Estimates, from a fitted model

# ML-estimated conduction-band effective mass [m0]; ML-estimated melting point [kelvins]
Zn0.94Hg0.06Se is 0.13 1617
InAs0.11Sb0.89 is 0.015 824
In0.89Ga0.11N is 0.068 1633
K2TiI6 is 1.7 736
AgGa0.08In4.92S8 is 0.19 1301
Lu3HgH10 is 0.65 1062
MgSiSb2 is 0.29 955
NbAsO (#198) is 1.0 1722
Mg3MnGeAs4 is 0.70 1232
CsSmSe2 (#166) is 0.50 1699
Sb8S0.27Te14.73 is 0.13 810
Cd1.15In0.51Fe1.19Sn0.15O4 (#227) is 3.5 1578
Pr2Zn6InSbP6 is 0.36 1409
CeSeClO2 is 16 1260
HgB2Se4 (#227) is 0.26 907
EuMg2As2 (#164) is 0.46 1732
CdSb8Pb3SeS15 is 0.43 884
Al6Cd3CoSe13 is 0.73 1377
SmH2S2Cl is 1.0 815
RbBi (C2/m) is 0.29 814
Al3Co2As2P3 is 0.69 1345
Cs3BaIn2Cl11 is 0.61 878
CsSe (I4/mcm) is 0.8 881
Cd1.15In1.445Cr0.255Sn0.15O4 (Fd-3m) is 0.25 1855
Al2Fe2.9Co0.1Si3 is 2.6 1486
BaGeTe3 is 0.44 1054
CsAgSe is 0.23 1003
K6Nd2Se3S3 is 0.48 1268
AgGa5Se8 is 0.16 1246
In0.75Al0.25N is 0.13 1831
Si0.9Sn0.1Te2 is 0.59 836
mercury(II) nitride (Hg3N2) is 0.18 765